crystal; space group; case; method; ionization energy [eV]
Cu2Ti3O8; R-3m; (01-18) surface; ML-DFT-r2SCAN; 6.61
PbTi(PO4)2(110) surface; C2/c, monoclinic; -; ML-DFT-r2SCAN; 7.42